Calculated results with some random noise added

Ti substituting for Hf paired with one Sc atom in place of a host Hf atom at nearest-neighbour distance in polar orthorhombic HfO2 was studied in approximate HSE06 (remark: some electrons of Sc_Hf–Ti_Hf(-6) may be the host's own; Sc_Hf–Ti_Hf(-6) may not be converged), where its thermodynamic charge transition level (-3/-6) from the valence band equals 6.17 eV. Within approximate HSE06, scandium substituting for zirconium beside nitrogen on the oxygen site in baddeleyite (ZrO2) (remark: N_O–Sc_Zr(+4) may not be converged) is found to have an association energy for N_O(+5) + Sc_Zr(-1) → N_O–Sc_Zr(+4) of 1.18 eV. As on Si's site next to interstitial O in diamond cubic Si was studied in approximate HSE06, where its pair binding energy (As_Si(+1) + O_i(0) → As_Si–O_i(+1)) equals -0.28 eV. Within approximate HSE06, B on N's site next to C on N's site in h-BN (P63/mmc) (remark: B_N–C_N(+3) may not be converged) is found to have a +3/+1 thermodynamic level (from VBM) of 0.41 eV. Mg migration by the interstitial mechanism in SnO (P4/nmm) (tetragonal, charge +2) was studied in approximate r2SCAN (remark: r2SCAN's barrier changed by +0.50 eV from the smaller supercell to the larger, so it may not be converged in the cell's size), where its energy barrier for diffusion (excluding formation) (in all three dimensions) equals 0.69 eV. A nearest-neighbor pair of a vacancy on the Si site and Ge on the Si site in low quartz (SiO2) was studied in approximate HSE06 (remark: Ge_Si–v_Si(-2) can rearrange into a lower defect; Ge_Si–v_Si(-2) may not be converged; Ge_Si–v_Si(-4) has rearranged away from the named sites; Ge_Si–v_Si(-4) may not be converged; Ge_Si–v_Si can rearrange into a lower defect), where its (-2/-4) level measured from the valence band maximum equals 5.24 eV. Within approximate HSE06, a single F atom replacing O directly beside Zr at a site normally held by Y in bixbyite Y2O3 is found to have an energy of the 0/-1 transition below the conduction band bottom of 0.41 eV. B on Ga's site next to C on Ga's site in wurtzite GaN (P63mc) was studied in approximate HSE06, where its binding energy (positive if they attract) (B_Ga(0) + C_Ga(+1) → B_Ga–C_Ga(+1)) equals 0.52 eV. Within approximate HSE06, Ge at a site normally held by Si as a nearest neighbour of O occupying one N site in β-Si3N4 (P63/m) is found to have a binding energy when E_F lies at mid-gap of -0.15 eV. Within approximate HSE06, one La atom in place of a host Hf atom and one H atom in an interstitial position on neighbouring sites in hafnon, HfSiO4 is found to have a transition level above valence band (+2/+1) of 0.36 eV. Within approximate HSE06, Sb interstitial carrying total charge +5 in rutile SnO2 (remark: In r2SCAN a form with the displaced host atom further from the guest, or the host further rearranged, lies up to 0.4 eV below the lowest compact form) is found to have a rate-limiting migration barrier (along [0 0 1]) of 1.52 eV. The first-neighbour pair formed by the O_N substitutional defect and C at a site normally held by N in wurtzite AlN was studied in approximate HSE06, where its binding energy, neutral complex from neutral partners equals 3.92 eV.